CsNaTiS3 (space group Cmcm) by ML-DFT (r2SCAN) => ν 0.268
V4Ir3Ga (space group #123) by ML-DFT (r2SCAN) => ν 0.284
Gd3Ga5TiO14 (space group P321) by ML-DFT (r2SCAN) => ν 0.356
C12H10LiB2O6 (space group #9) by ML-r2SCAN+rVV10 => ν 0.322
Cs2AgLaCl6 (space group Fm-3m) by ML-r2SCAN+U => ν 0.341
Th3WC4 (space group I4/mmm) by ML-DFT (r2SCAN) => ν 0.273
Ba2BiAlSe5 (space group Cmc21) by ML-r2SCAN+rVV10 => ν 0.291
SeAsTe2 (space group #166) by ML-r2SCAN+rVV10 => ν 0.400
BaPd6Ag (space group P4/mmm) by ML-DFT (r2SCAN) => ν 0.371
CaMn3Te24Ir8 (space group C2/m) by ML-DFT (r2SCAN) => ν 0.280
Mg3Co2GeSn3 (space group #158) by ML-DFT (r2SCAN) => ν 0.272
Ni2PdF8 (space group #12) by ML-r2SCAN+rVV10 => ν 0.332
BaSr3Al8Fe2Sn2 (space group #141) by ML-DFT (r2SCAN) => ν 0.220
Pt2RhAl (space group #123) by ML-DFT (r2SCAN) => ν 0.308
Ag5Al7 (space group #38) by ML-DFT (r2SCAN) => ν 0.358
HfRuSnC (space group #164) by ML-DFT (r2SCAN) => ν 0.290
Ti4NiSn2 (space group I4/mcm) by ML-DFT (r2SCAN) => ν 0.267
ScMg2In (space group #123) by ML-DFT (r2SCAN) => ν 0.261
MnRhZn (space group #8) by ML-DFT (r2SCAN) => ν 0.311
ZrMnFe4 (space group #216) by ML-DFT (r2SCAN) => ν 0.277
In3SH7 (space group #156) by ML-r2SCAN+rVV10 => ν 0.297
MnNiGe (space group #189) by ML-DFT (r2SCAN) => ν 0.304
MnRh3Sb4 (space group #55) by ML-r2SCAN+rVV10 => ν 0.310
SmRuSi3 (space group #107) by ML-DFT (r2SCAN) => ν 0.289
NiMg2Zn (space group #123) by ML-DFT (r2SCAN) => ν 0.281
Ce2HfGeN5 (space group #36) by ML-DFT (r2SCAN) => ν 0.256
CaYPd2Ga2 (space group #164) by ML-DFT (r2SCAN) => ν 0.356
Y4GeTe4C (space group #69) by ML-DFT (r2SCAN) => ν 0.246
ScTa3TiFe2Co (space group #164) by ML-DFT (r2SCAN) => ν 0.289
Mn2As2O7 (manganese(II) pyroarsenate) (space group #12) by ML-r2SCAN+U => ν 0.331
Pr3OsI3 (space group #11) by ML-r2SCAN+rVV10 => ν 0.253
Ca2AgGa6 (space group #12) by ML-DFT (r2SCAN) => ν 0.306